Source of all values: a machine-learned model estimating the named method's output, not calculations or measurements. Some random noise has been added.

Applied to a vacancy whose nearest neighbours include one Ge and two N in diamond cubic Si (Fd-3m) (remark: all defects neutral), ML-HSE06 gives the total binding energy as 5.49 eV.
Result for Co on the Ge site paired with Se on the Si site in zinc-blende SiGe (F-43m, alloy with ordered site occupancy), ML-HSE06 level, pairing energy (> 0 is attractive) for neutral defects: 1.92 eV.
The binding energy (positive if they attract) (between neutral defects) for a nearest-neighbor Ta_{i}–Re_{Ge} pair in germanium, according to ML-HSE06, is about 2.14 eV.
Within the ML-HSE06 approximation, the pairing energy (neutral pair from neutral constituents, > 0 is attractive) for the (Cd_Ge–P_Ge) defect complex in zinc blende SiGe (F-43m, #216, ordered alloy) takes the value 1.7 eV.
ML-HSE06 | Y on Ge's site next to interstitial Zn in diamond-cubic Ge (Fd-3m) | binding energy E_b (positive if bound) for neutral defects | about 3.3 eV
In ML-HSE06, the binding energy for neutral defects (energy released on pairing) associated with the (Al_{i} + B_{Ge}) complex in zinc blende SiGe (F-43m, #216, chemically ordered alloy) is 1.2 eV.
Using ML-HSE06, we find that the association energy (neutral defects, > 0 is attractive) for a defect pair of vanadium substituting for Ge and O substituting for Si in zincblende Si0.5Ge0.5 (ordered arrangement of the alloy atoms) is about 2.6 eV.
ML-HSE06 puts the binding energy (positive if they attract) (between neutral defects) for Co on Si's site next to Nb on Si's site in diamond cubic Si (Fd-3m) at 2.6 eV.
Note that the ML-HSE06 pairing energy (neutral pair from neutral constituents, > 0 is attractive) for the (Pd_Ge + Nb_i) complex in Ge (germanium) is 1.7 eV.
The table lists the ML-HSE06 binding energy Eb (positive if bound) for neutral defects for a scandium–chromium defect pair (Sc_i–Cr_i) in diamond cubic silicon as 0.7 eV.
The value we adopt for the ML-HSE06 binding energy (positive if they attract) (between neutral defects) of the Se–Se complex ($\mathrm{Se_{Ge}}$–$\mathrm{Se_{Ge}}$) in diamond-cubic germanium is 1.6 eV.
For the vacancy-centred AlIn3V cluster in Si (silicon), the full dissociation energy (cost of separating the cluster into a vacancy and individual dopants, all neutral) expected from ML-HSE06 is 6.4 eV.
